Output of a DFT surrogate for possibly hypothetical materials:

With ML-r2SCAN+rVV10 with HSE06 band edges, we obtain for Nb incorporated on the Zr sublattice (Nb_Zr) in triclinic GeO12Sn3Zr4 (P1) (in the growth limit that most favours this defect) (remark: further charges may be stable) a ΔE_f(q = -1) with the Fermi energy at the VBM of 3.34 eV. Calculations on trigonal CdSb4Te4 (P-3m1) with ML-r2SCAN+rVV10 yield a square root of the mean-square Fermi velocity of 3.77 ×10⁵ m/s. With ML-DFT-r2SCAN, we obtain for triclinic CdGe3O9Sr2 (P-1) (for T = 300 K) a heat-capacity-weighted anharmonic linewidth-to-frequency ratio in percent of 3.28. Calculations on B incorporated on the Si sublattice (B_Si) in stannite Ag2S4SiZn (in the growth limit that most favours this defect) with ML-r2SCAN+rVV10 with HSE06 band edges (remark: further charges may be stable) yield a ΔE_f(q = 0) with the Fermi energy at the VBM of 1.21 eV.